{"formula": "Na–C–N glass (63 at.% Na, 31 at.% C and 6 at.% N, mass density 2.525 g cm⁻³)", "xc": "ML-r²SCAN+rVV10", "remark": "a learned potential made the glass", "Young's modulus [GPa]": 51.2}
{"formula": "non-crystalline Ti–Al–B (49 at.% Ti, 46 at.% Al and 5 at.% B)", "xc": "ML-r²SCAN", "remark": "a learned potential made the glass; the modulus is about 15% above a fully relaxed glass's", "Young's modulus [GPa]": 125}
{"formula": "ZnTiOx glass (Zn:Ti = 51:49)", "xc": "ML-r²SCAN+rVV10", "remark": "a learned potential made the glass", "Young's modulus [GPa]": 106}
{"formula": "amorphous Si50P29Mg21 oxide", "xc": "ML-r²SCAN+rVV10", "remark": "a learned potential made the glass", "Young's modulus [GPa]": 63}
{"formula": "non-crystalline Fe–Ta–Ga–B (49 at.% Fe, 19 at.% Ta, 9 at.% Ga and 23 at.% B)", "xc": "ML-r²SCAN", "remark": "a learned potential made the glass; the modulus is about 15% above a fully relaxed glass's", "Young's modulus [GPa]": 173}
{"formula": "amorphous Ga52Si37Zn11 oxide", "xc": "ML-r²SCAN+rVV10", "remark": "a learned potential made the glass", "Young's modulus [GPa]": 82}
{"formula": "amorphous Lu56Ca44 oxide", "xc": "ML-r²SCAN+rVV10", "remark": "a learned potential made the glass", "Young's modulus [GPa]": 92}
{"formula": "Si-Hf-O-N glass (cation ratio Si:Hf = 85:15, N/(N+O) = 0.34)", "xc": "ML-r²SCAN+rVV10", "remark": "a learned potential made the glass", "Young's modulus [GPa]": 124}